Compound & Symmetry & Functional & Electronic permittivity \\
\hline
NaBiSeS & R3m, no. 160 & ML-r²SCAN & 9 \\
ordered BeSe$_{0.5}$Te$_{0.5}$ & R$\bar{3}$m, no. 166 & ML-HSE06 & 6.2 \\